Surrogate-model predictions

Q: What does surrogate r²SCAN+rVV10 give for hcp Os(0001) on a cubic InSb(100) substrate (remark: this method failed a lab check: work of separation)?
A: The work of separation is 2.35 J/m².

Task: estimate the surrogate r²SCAN+rVV10 result for cubic LaPt₂(111) on a cubic BaMoO₃(100) substrate.
Answer: work of separation 2.97 J/m²

Task: estimate the surrogate r²SCAN+rVV10 result for tetragonal Ba₂ZnN₂(001) on a cubic CsBr(110) substrate.
Answer: work of separation 0.41 J/m²

Task: estimate the surrogate r²SCAN+rVV10 result for hexagonal NbSi₂(0001) on a cubic SrMg(110) substrate.
Answer: work of separation 1.97 J/m²

Task: estimate the surrogate r²SCAN+rVV10 result for hexagonal Ru(101̄0) on a hexagonal V₂AlC(0001) substrate.
Answer: work of separation 6 J/m²

Q: What does surrogate r²SCAN+rVV10 give for hexagonal Nb₅N₆(0001) on an antifluorite Be₂C(111) substrate (remark: this method failed a lab check: work of separation)?
A: The work of separation is 2.53 J/m².

Task: estimate the surrogate r²SCAN+rVV10 result for trigonal IrGe₄(101̄1) on a monoclinic ZrTe₃(001) substrate.
Answer: work of separation 0.5 J/m²

Q: What does surrogate r²SCAN+rVV10 give for monoclinic Nb₂Se₃(101̄) on a cubic CaO(100) substrate (remark: this method failed a lab check: work of separation)?
A: The work of separation is 0.55 J/m².

Task: estimate the surrogate r²SCAN+rVV10 result for hexagonal Zr(101̄1) on a monoclinic Pt₆Si₅(001) substrate.
Answer: work of separation 4.33 J/m²

Q: What does surrogate r²SCAN+rVV10 give for hexagonal PtSb(101̄0) on a fcc Co(100) substrate?
A: The work of separation is 2.4 J/m².

Q: What does surrogate r²SCAN+rVV10 give for F-43m InSb(110) on I4/mmm Na2HgO2(001)?
A: The work of separation is 0.2 J/m².

Q: What does surrogate r²SCAN+rVV10 give for Pt(001)/YAlO₃(001) (remark: this method failed a lab check: a work of adhesion's change between two substrates)?
A: The work of separation is 1.64 J/m².

Task: estimate the surrogate r²SCAN+rVV10 result for β-Mo₂N(001) on a half-Heusler YNiSb(110) substrate (remark: this method failed a lab check: work of separation).
Answer: work of separation 2.41 J/m²

Task: estimate the surrogate r²SCAN+rVV10 result for Pa-3 PdSb2(111) on P-6m2 LiPd(0001).
Answer: work of separation 2.05 J/m²

Q: What does surrogate r²SCAN+rVV10 give for antifluorite Rh₂P(100) on a cubic ZnS(110) substrate (remark: this method failed a lab check: work of separation)?
A: The work of separation is 2.03 J/m².

Q: What does surrogate r²SCAN+rVV10 give for orthorhombic LaRh(001) on an orthorhombic CaTi₂O₄(001) substrate?
A: The work of separation is 1.69 J/m².